Estimated by a model fitted to DFT

compound & symmetry & case & functional & remark & result \\
\hline
β-Si$_3$N$_4$ & - & Ga–Zr defect pair ($\mathrm{Ga_{Si}}$–$\mathrm{Zr_{Si}}$) & ML-HSE & shallow levels aren't counted & (2−/3−) level relative to the valence band maximum 5.51 eV \\
Si$_2$N$_2$O & No. 36 & vacancy–H defect pair ($\mathrm{v_{N}}$–$\mathrm{H_{i}}$) & estimated HSE & - & binding energy E$_b$ (positive means attraction) for neutral pair from neutral constituents 4.28 eV \\
rutile TiO$_2$ & No. 136 & As–F defect pair ($\mathrm{As_{Ti}}$–$\mathrm{F_{O}}$) & ML-estimated HSE & shallow levels aren't counted & (0/−) level relative to the valence band maximum 3.18 eV \\
bixbyite In$_2$O$_3$ & No. 206 & diffusion of In-site W via In vacancies, doubly negative & estimated r²SCAN & - & migration barrier 3.17 eV \\
rutile SnO$_2$ & No. 136 & migration of the Mn interstitial, singly positive & ML-estimated HSE & - & migration barrier 0.46 eV \\
4H-SiC & No. 186 & N–Cl defect pair ($\mathrm{N_{C}}$–$\mathrm{Cl_{i}}$) & surrogate HSE & - & binding energy E$_b$ (positive means attraction) for neutral pair from neutral constituents 2.64 eV \\
diamond-cubic C & No. 227 & migration of the Fe interstitial, doubly positive & ML-r²SCAN & - & migration barrier 1.96 eV \\
m-ZrO$_2$ & - & Y–Co defect pair ($\mathrm{Y_{Zr}}$–$\mathrm{Co_{i}}$) & ML-predicted HSE & - & binding energy E$_b$ (positive means attraction) for $\mathrm{Y_{Zr}}^{-}$ + $\mathrm{Co_{i}}^{3+}$ → ($\mathrm{Y_{Zr}}$–$\mathrm{Co_{i}}$)$^{2+}$ 0.86 eV \\
hexagonal GaN & - & B–Ti defect pair ($\mathrm{B_{Ga}}$–$\mathrm{Ti_{Ga}}$) & ML-estimated HSE & shallow levels aren't counted & (+/0) level relative to the valence band maximum 2.8 eV \\
quartz (SiO$_2$) & No. 154 & Cd–Lu defect pair ($\mathrm{Cd_{Si}}$–$\mathrm{Lu_{Si}}$) & ML-predicted HSE & - & binding energy E$_b$ (positive means attraction) for $\mathrm{Cd_{Si}}^{2-}$ + $\mathrm{Lu_{Si}}^{-}$ → ($\mathrm{Cd_{Si}}$–$\mathrm{Lu_{Si}}$)$^{3-}$ -1.69 eV \\
ZnGaInO$_4$ & No. 10 & Al–P defect pair ($\mathrm{Al_{In}}$–$\mathrm{P_{O}}$), compositionally ordered alloy & ML-predicted HSE & shallow levels aren't counted & (5+/3+) level relative to the valence band maximum 1.14 eV \\
diamond-cubic Ge & Fd-3m & N on Ge's site next to interstitial vanadium (V, which isn't a vacancy) & estimated HSE & - & binding energy E$_b$ (positive means attraction) for $\mathrm{N_{Ge}}^{-}$ + $\mathrm{vanadium_{i}}^{+}$ → ($\mathrm{N_{Ge}}$–$\mathrm{vanadium_{i}}$)$^{0}$ 1.85 eV \\
zinc blende AlAs & - & In–Li defect pair ($\mathrm{In_{Al}}$–$\mathrm{Li_{Al}}$) & ML-estimated HSE & shallow levels aren't counted & (0/−) level's depth below the conduction band minimum 1.73 eV \\
orthorhombic YF$_3$ & No. 62 & diffusion of F-site Te via F vacancies, net charge 0 & estimated r²SCAN & - & migration barrier 2.37 eV \\
argutite (GeO$_2$) & - & As–Cd defect pair ($\mathrm{As_{O}}$–$\mathrm{Cd_{Ge}}$) & estimated HSE & - & binding energy E$_b$ (positive means attraction) for neutral pair from neutral constituents 2.96 eV \\
baddeleyite-type HfO$_2$ & - & As–H defect pair ($\mathrm{As_{Hf}}$–$\mathrm{H_{i}}$) & estimated HSE & - & binding energy E$_b$ (positive means attraction) for $\mathrm{As_{Hf}}^{+}$ + $\mathrm{H_{i}}^{+}$ → ($\mathrm{As_{Hf}}$–$\mathrm{H_{i}}$)$^{2+}$ 0.2 eV \\